Machine-learning estimates, not calculations

P6/mmm LaGa2(0001) on Fd-3m LaRu2(111) by ML-predicted r2SCAN+rVV10 => work of separation W_sep 2.89 J m⁻²